Machine-learning estimates, not calculations

## Co2AlSi2(01-11)/tetragonal ZrO2(001) stack
estimated r2SCAN+rVV10 results
remark: this method failed a lab check: work of separation
work of separation (WoS): 1.4 J/m2

## Fd-3m Bi2Ru2O7(110) on Fm-3m Cu(110)
estimated r2SCAN+rVV10 results
work of separation (WoS): 2.2 J/m2

## NbPd3(001)/AlInAs2(100) [zincblende (110)] stack
estimated r2SCAN+rVV10 results
remark: this method failed a lab check: work of separation
work of separation (WoS): 2.5 J/m2

## Im-3m W(110) on I-4 Ti3Ge(101)
estimated r2SCAN+rVV10 results
work of separation (WoS): 4.5 J/m2

## AlSb(110)/LaAsTe(101) stack
estimated r2SCAN+rVV10 results
work of separation (WoS): 0.4 J/m2

## Ti2GaN(0001)/TiRu(100) stack
estimated r2SCAN+rVV10 results
work of separation (WoS): 5.3 J/m2

## AlB2(10-12)/CrN(100) stack
estimated r2SCAN+rVV10 results
remark: this method failed a lab check: work of separation
work of separation (WoS): 2.3 J/m2

## Cu(111) on PbF2(111) (fluorite structure)
estimated r2SCAN+rVV10 results
remark: this method failed a lab check: a work of adhesion's change between two substrates
interfacial cleavage energy: 0.7 J/m2